amorphous 50SnO2–32ZnO–18WO3 (mol%)
functional: ML-r2SCAN+rVV10
remark: a learned potential made the glass
E-modulus: 99 GPa